Estimates, from a fitted model

For each compound: ML-estimated fundamental band gap [electron volts]; ML-estimated thermal conductivity [W/(cm K)]; ML-estimated Young's modulus E [GPa]
Cu2Li0.02N1.98O7 is 3.0 0.0218 36.3
Cs1.64K0.36S is 3.1 0.0064 18.1
Ca0.19Cd0.81O (Fm-3m, cubic) is 2.7 0.0423 139
AlTlS2 is 2.7 0.0105 40.5
ZnIn2Se3S is 2.1 0.0253 51
Ba2YIn0.9Lu0.1Te5 is 1.4 0.0065 43.6
Ga0.52Cu0.5Se3.48 is 1.4 0.0168 34.8
Cu6Sb3.59Nb0.41S22 is 1.5 0.0179 47.9
Cu2Ag3SbO6 is 1.7 0.0207 72
NaInS1.7Se0.3 is 2.8 0.0125 62
Rb2NaYTi2F14 is 5.5 0.0123 47.8
KTmSnTe4 is 0.9 0.0064 25.7
Dy(BO2)3 is 7.0 0.055 196
CsCuSiS3 is 3.0 0.0072 34.9
GeMo2C10Br2O10 is 3.0 0.0396 23.3
Ba7.3664Zn0.6406Ge2.043Bi7.949Se24 is 0.9 0.00412 46.3